Machine-learning estimates, not calculations

At the ML-estimated HSE level, the (Va(P) + K(i)) complex in zinc blende InP shows a pairing energy for Fermi level at the valence band maximum (positive = bound) of -0.41 eV.

At the ML-predicted HSE level, chromium hopping between interstitial positions in ordered ferroelectric Hf0.5Zr0.5O2 (neutral) shows a migration barrier of 1.99 eV.

According to surrogate r²SCAN, vacancy-mediated molybdenum diffusion on the carbon sublattice in 4H-SiC (+3 charge state) has a migration barrier of 5.2 eV.

At the surrogate r²SCAN level, hafnium hopping between interstitial positions in tetragonal ZrO2 (+2 charge state) shows a migration barrier of 2.26 eV.

According to ML-estimated HSE, the (Cd(Hf) + Li(Hf)) complex in monoclinic HfO2 (remark: shallow levels aren't counted) has a (0/-) CTL above the VBM of 0.95 eV.

At the ML-HSE level, the (Va(O) + Li(i)) complex in beta-Ga2O3 [C2/m, #12] shows a pairing energy for (Va(O)-Li(i)) (q = +1) from Va(O) (q = 0) + Li(i) (q = +1) (positive = bound) of 0.17 eV.

At the ML-estimated HSE level, the (As(N) + Sc(Si)) complex in beta-Si3N4 [P6_3/m, #176] (remark: shallow levels aren't counted) shows a (0/-) CTL below the CBM of 3.52 eV.

At the ML-predicted HSE level, Be on Al's site next to a vacancy of Al in rhombohedral LaAlO3 [R-3c] (remark: shallow levels aren't counted) shows a (0/-) CTL above the VBM of 1.12 eV.

According to ML-estimated HSE, the (Nb(Ti) + W(Ti)) complex in tetragonal SrTiO3 has a pairing energy for (Nb(Ti)-W(Ti)) (q = +3) from Nb(Ti) (q = +1) + W(Ti) (q = +2) (positive = bound) of -0.11 eV.

According to ML-HSE, Sb on In's site next to interstitial F in bixbyite In2O3 [Ia-3] has a pairing energy for (Sb(In)-F(i)) (q = +1) from Sb(In) (q = +2) + F(i) (q = -1) (positive = bound) of 0.84 eV.

According to ML-predicted HSE, the (Al(C) + Pd(C)) complex in cubic diamond (C) has a pairing energy for (Al(C)-Pd(C)) (q = -1) from Al(C) (q = -1) + Pd(C) (q = 0) (positive = bound) of 1.01 eV.

According to ML-predicted HSE, the (Ba(Al) + Cl(N)) complex in wurtzite AlN [P6_3mc, #186] (remark: shallow levels aren't counted) has a (0/-) CTL above the VBM of 5.21 eV.

According to estimated HSE, the (F(Se) + N(Se)) complex in 2H-WSe2 has a pairing energy for (F(Se)-N(Se)) (q = 0) from F(Se) (q = +1) + N(Se) (q = -1) (positive = bound) of 0.81 eV.

According to ML-HSE, B on Be's site next to Sc on Be's site in wurtzite BeO [P63mc] (remark: shallow levels aren't counted) has a (0/2-) CTL above the VBM of 7.69 eV.

According to surrogate HSE, the (Zn(Si) + O(i)) complex in α-quartz SiO2 [P3_221, #154] (remark: shallow levels aren't counted) has a (+/0) CTL above the VBM of 1.18 eV.

According to ML-estimated HSE, scandium hopping between interstitial positions in zinc blende CdTe (+1 charge state) has a migration barrier of 0.92 eV.